1. PtSe2 (0001) on InF3 (11-20): ML-r2SCAN+rVV10 with HSE06 band edges (remark: this method failed a lab check) n-SBH 0.65 eV
2. film of NiGe (101) on 6H SiC (10-10): ML-r2SCAN+rVV10 (remark: this method failed a lab check) work of separation per unit area 3.28 J/m2